These calculated values have been blurred a little, so none is exact.

For a Si-on-Ga substitution complexed with a Sn-on-In substitution (Si_Ga–Sn_In) in indium gallium zinc oxide (InGaZnO4) (P2/m, ordered alloy structure), we find the approximate DFT-HSE06 binding energy of the complex for neutral pair from neutral constituents (positive if bound) to be -0.18 eV.
Entry for Cl on Se's site next to interstitial H in 2H-WSe2 (P63/mmc): approximate DFT-HSE06 binding energy of the complex for neutral pair from neutral constituents (positive if bound) = 0.7 eV.
Estimated binding energy of the complex for neutral pair from neutral constituents (positive if bound) for a F-on-O substitution complexed with interstitial H (F_O–H_i) in wurtzite beryllium monoxide (P6_3mc) (approximate DFT-HSE06): 4.55 eV.
The binding energy of the complex for neutral pair from neutral constituents (positive if bound) for an Al-on-Ge substitution complexed with interstitial H (Al_Ge–H_i) in α-quartz germanium oxide (P3_121), according to approximate DFT-HSE06, is 5.55 eV.
At the approximate DFT-HSE06 level, the binding energy of the complex for neutral pair from neutral constituents (positive if bound) for interstitial H complexed with interstitial H (H_i–H_i) in cubic yttrium(III) oxide (Ia-3) is about 3.79 eV.
The short answer is that the approximate DFT-HSE06 binding energy of the complex for neutral pair from neutral constituents (positive if bound) for an Al-on-In substitution complexed with a Hf-on-In substitution (Al_In–Hf_In) in cubic indium sesquioxide is about 0.2 eV.
For B on Si's site next to P on Si's site in diamond cubic Si (Fd-3m), we find the approximate DFT-HSE06 binding energy of the complex for neutral pair from neutral constituents (positive if bound) to be 1.27 eV.
If approximate DFT-HSE06 is used for a Si-on-Hf substitution complexed with a vacant Hf site (Si_Hf–Vac_Hf) in monoclinic hafnium dioxide (remark: the host may rearrange around Si_Hf–v_Hf(0); Si_Hf–v_Hf can rearrange into a lower defect; the host may rearrange around v_Hf(0)), the resulting binding energy of the complex for neutral pair from neutral constituents (positive if bound) is about 0.61 eV.
We report the approximate DFT-HSE06 binding energy of the complex for neutral pair from neutral constituents (positive if bound) for a substitutional B atom complexed with a substitutional Sb atom (B_Si–Sb_Si) in diamond cubic elemental silicon (Fd-3m) as about 2.0 eV.
For a substitutional Au atom complexed with a substitutional Se atom (Au_Si–Se_Si) in c-elemental silicon, we find the approximate DFT-HSE06 binding energy of the complex for neutral pair from neutral constituents (positive if bound) to be 2.3 eV.
